# Properties predicted by machine learning for materials that may not exist

We ran ML-r2SCAN+rVV10 on La and Se on each other's sites in LaSe (P-3m1, no. 164) (charge: 0) and found that its formation energy of a close antisite pair is 8.54 eV.
When glassy W0.36S0.64 is calculated with ML-r2SCAN (remark: a learned potential made the glass), the static dielectric constant ε0 is 12.6.
We ran ML-r2SCAN on a neutral fluorine vacancy (V_F) in BaIn(BS3)F2 (P6_3/m, no. 176) (F-rich) and found that its formation enthalpy is 5.43 eV.
When a native oxygen interstitial (O_i) in In3AlO6 (R-3, no. 148) is calculated with ML-r2SCAN with HSE06 band edges (remark: further charges may be stable), the (0/+) charge transition level above the VBM is 0.98 eV.
When Ca2MgTeO6 (C2/m, no. 12) is calculated with ML-r2SCANh, the static dielectric constant κ is 13.4.
When the (110) Tl3Te surface (P4_2/n, no. 86) is calculated with ML-r2SCAN, the H adsorption energy (r2SCAN) is 0.58 eV.
When Ba3CaV2O9 (P-3m1, no. 164) is calculated with ML-HSE06, the high-frequency dielectric constant is 5.09.
We ran ML-r2SCAN+rVV10 on the hafnium ditelluride–1L-Sb2Te3 interface and found that its unrelaxed separation energy per unit area is 0.25 J/m².